Task: estimate the ML-r²SCAN+rVV10 with HSE06 band edges result for tetragonal zirconia(001) on rhombohedral calcium orthovanadate (01-12).
Answer: VBM of ZrO2 relative to Ca3V2O8 -0.18 eV

Q: What does ML-r²SCAN+rVV10 with HSE06 band edges give for cubic lithium telluride (110) on orthorhombic Si2CN4(100)?
A: The VBM of Li2Te relative to Si2CN4 is 1.74 eV.

Task: estimate the ML-r²SCAN+rVV10 with HSE06 band edges result for P-43m Cu3VS4(110) on Fd-3m MgAl2O4(100).
Answer: VBM of Cu3VS4 relative to MgAl2O4 3.05 eV

Q: What does ML-r²SCAN+rVV10 with HSE06 band edges give for hexagonal lithium peroxide (10-12) on monoclinic gallium oxide (100)?
A: The VBM of LiO relative to Ga2O3 is 1.21 eV.

Q: What does ML-r²SCAN+rVV10 with HSE06 band edges give for tetragonal barium triselenide (101) on cubic hafnium oxide (110)?
A: The VBM of BaSe3 relative to HfO2 is 1.88 eV.

Task: estimate the ML-r²SCAN+rVV10 with HSE06 band edges result for h-YInO3(10-10) on rhombohedral copper indium oxide (11-20).
Answer: VBM of YInO3 relative to CuInO2 -1.76 eV

Task: estimate the ML-r²SCAN+rVV10 with HSE06 band edges result for trigonal GST(0001) on hexagonal cadmium sulfide (11-20).
Answer: VBM of Ge2Sb2Te5 relative to CdS 1.53 eV

Task: estimate the ML-r²SCAN+rVV10 with HSE06 band edges result for Fd-3m Ge(111) on Pnma Ca3AsN(110), fit 3.
Answer: VBM of Ge relative to Ca3AsN 0.28 eV

Q: What does ML-r²SCAN+rVV10 with HSE06 band edges give for orthorhombic Ba2ZnAs2(010) on trigonal silica(10-11), fit 2?
A: The VBM of Ba2ZnAs2 relative to SiO2 is 4.69 eV.

Q: What does ML-r²SCAN+rVV10 with HSE06 band edges give for tetragonal silver gallium selenide (101) on tetragonal strontium disulfide (112)?
A: The VBM of AgGaSe2 relative to SrS2 is -0.25 eV.

Task: estimate the ML-r²SCAN+rVV10 with HSE06 band edges result for R-3m B(11-20) on P42/mnm SnO2(110).
Answer: VBM of B relative to SnO2 3.54 eV

Q: What does ML-r²SCAN+rVV10 with HSE06 band edges give for tetragonal silver aluminum sulfide (110) on cubic germanium telluride (110)?
A: The VBM of AgAlS2 relative to GeTe is -1.67 eV.

Task: estimate the ML-r²SCAN+rVV10 with HSE06 band edges result for rhombohedral GST124(0001) on tetragonal bismuth oxyselenide (103).
Answer: VBM of GeSb2Te4 relative to Bi2O2Se 0.77 eV

Q: What does ML-r²SCAN+rVV10 with HSE06 band edges give for cubic rubidium iodide (100) on tetragonal K2MgH4(001)?
A: The VBM of RbI relative to K2MgH4 is -1.26 eV.

Q: What does ML-r²SCAN+rVV10 with HSE06 band edges give for Fm-3m KF(100) on I4/mcm SrS2(001), fit 3?
A: The VBM of KF relative to SrS2 is -1.61 eV.

Q: What does ML-r²SCAN+rVV10 with HSE06 band edges give for rock-salt terbium nitride (100) on ε-GaSe(0001) (remark: 4f levels left out)?
A: The VBM of TbN relative to GaSe is 1.32 eV.

Task: estimate the ML-r²SCAN+rVV10 with HSE06 band edges result for cubic sodium fluoride (100) on monoclinic gallium oxide (100).
Answer: VBM of NaF relative to Ga2O3 -1.95 eV

Task: estimate the ML-r²SCAN+rVV10 with HSE06 band edges result for tetragonal copper gallium sulfide (110) on rhombohedral KPrO2(10-14) (remark: 4f levels left out).
Answer: VBM of CuGaS2 relative to KPrO2 0.96 eV

Task: estimate the ML-r²SCAN+rVV10 with HSE06 band edges result for orthorhombic Ge2ON2(110) on half-Heusler yttrium platinum antimonide (110).
Answer: VBM of Ge2ON2 relative to YPtSb -3.10 eV

Task: estimate the ML-r²SCAN+rVV10 with HSE06 band edges result for R-3m Ca2Pt3O8(0001) on Pnma BeAl2O4(100).
Answer: VBM of Ca2Pt3O8 relative to BeAl2O4 0.76 eV

Q: What does ML-r²SCAN+rVV10 with HSE06 band edges give for rock-salt potassium fluoride (100) on trigonal silica(10-10)?
A: The VBM of KF relative to SiO2 is -0.38 eV.

Task: estimate the ML-r²SCAN+rVV10 with HSE06 band edges result for tetragonal hafnium oxide (001) on trigonal calcium magnesium nitride (10-11).
Answer: VBM of HfO2 relative to CaMg2N2 -3.73 eV

Task: estimate the ML-r²SCAN+rVV10 with HSE06 band edges result for P4/nmm BiOF(001) on P-4m2 CdZnTe2(100) [zincblende (110)].
Answer: VBM of BiOF relative to CdZnTe2 -2.89 eV

Task: estimate the ML-r²SCAN+rVV10 with HSE06 band edges result for zinc-blende beryllium telluride (110) on tetragonal cadmium tin phosphide (110).
Answer: VBM of BeTe relative to CdSnP2 0.13 eV